Surrogate-model predictions for real and hypothetical materials (not simulated directly)

Formula	Symmetry	Functional	Result
Ba3GeTe2F6	C2	ML-r²SCAN	ε∞ 3.97
CrGa2Bi2Ru2O14	P2_1/c	ML-HSE06	ε∞ 9.1
Ti2Sn6O13	Cc	ML-HSE06, on the structure from r²SCAN+U	ε∞ 5.27
C6H8O4Zn	P-1	ML-r²SCAN	r2SCAN electronic dielectric constant 2.55
Bi4Ga2O9	P2_1/c	ML-r²SCAN	ε∞ 4.93
SrYCoO4	Aem2	ML-HSE06	ε∞ 4.75
CdMnSn2O6	R3	ML-r²SCAN+U and HSE06	ε∞ 4.07
Ga5P3Se3	Pmm2	ML-r²SCAN	r2SCAN electronic dielectric constant 8.2
La2AlSe5	P2_1/c	ML-r²SCAN and r²SCAN+rVV10	ε∞ 7.76
Zn2ErO2N	Cmc2_1	ML-r²SCAN	ε∞ 4.66
Rb2TaSi2O8	P4bm	ML-r²SCAN+U and HSE06	ε∞ 2.69
BaLaZrTaO4N2	Pc	ML-HSE06	ε∞ 5.63
ErCu3SnS4	Fm-3m	ML-r²SCAN	r2SCAN electronic dielectric constant 10.5
SrMgSe2	R-3m	ML-HSE06	ε∞ 5.23
Na12MgNb14O42	P1	ML-r²SCAN	r2SCAN electronic dielectric constant 4.51
Ca(BF4)2	I-4m2	ML-HSE06	ε∞ 1.86
BaCu3Sn4O12	Im-3	ML-r²SCAN+U and HSE06	ε∞ 4.37
MgNd2HfTe6	P-31m	ML-r²SCAN	r2SCAN electronic dielectric constant 9.4
LaYGe2O7	C2	ML-HSE06	ε∞ 3.24
Nd3CuZrS7	P1	ML-HSE06	ε∞ 7.14
ordered Mg0.75Cd0.25S	P-43m	ML-HSE06	ε∞ 4.08
Ag2In2TeSe3	C2	ML-r²SCAN and r²SCAN+rVV10	ε∞ 8.8
α-ThSiO4	-	ML-r²SCAN	r2SCAN electronic dielectric constant 3.60
RbLiSnPbO8	P2_1/c	ML-HSE06, on the structure from r²SCAN	ε∞ 3.16
Cd2MnWO6	P222_1	ML-r²SCAN+U and HSE06	ε∞ 4.64
PbDyO(BO3)	Pnma	ML-HSE06	ε∞ 3.85
Zn3As2Se6	I-43m	ML-r²SCAN and r²SCAN+rVV10	ε∞ 7.06
Ca3SiO5	I4/mcm	ML-r²SCAN	r2SCAN electronic dielectric constant 3.22
ScGdN2	Pmc2_1	ML-HSE06	ε∞ 6.57
Li7SbSe2	Cm	ML-HSE06	ε∞ 5.42
Li2CoCr2O8	P-1	ML-r²SCAN+U and HSE06	ε∞ 4.05
Hg2P3Cl	C2/c	ML-HSE06	ε∞ 9.1